formula	symmetry	functional	result
KScMo12S26	P-6	ML-r2SCAN	optical dielectric constant calculated with r2SCAN 8.8
KLi2GdU2P6O24	Cc, monoclinic	ML-r2SCAN	optical dielectric constant calculated with r2SCAN 2.80
SrPdF6	R-3, rhombohedral	ML-r2SCAN	ε_inf 2.60
Y2Ag6Te3S3	Ama2, orthorhombic	ML-r2SCAN	ε_inf 8.9
SnSiSe3	I-42m, tetragonal	ML-r2SCAN	optical dielectric constant calculated with r2SCAN 8.6
Rb4SBr2	I41/amd	ML-r2SCAN	optical dielectric constant calculated with r2SCAN 2.56
TlSmF4	P3m1	ML-r2SCAN	optical dielectric constant calculated with r2SCAN 2.96
La(CN2)F	P2_1/m, monoclinic	ML-r2SCAN	ε_inf 4.03
LaTi2AlB2O10	P2_1, monoclinic	ML-HSE06	ε_inf 3.94
cubic Tm2O3	-	ML-HSE06	ε_inf 3.56
K3BSe3	P21/c	ML-r2SCAN and r2SCAN+rVV10	ε_inf 3.59
Ra3SeO6	R-3, rhombohedral	ML-HSE06	ε_inf 3.65
Cd5TeS4	P-1	ML-r2SCAN	optical dielectric constant calculated with r2SCAN 6.16
ZnGaRhO4	Imma, orthorhombic	ML-r2SCAN	optical dielectric constant calculated with r2SCAN 5.19
Cu2Sn7S8	Amm2, orthorhombic	ML-r2SCAN and r2SCAN+rVV10	ε_inf 15.4
Mg4Ti2O9	C2/c	ML-HSE06	ε_inf 3.59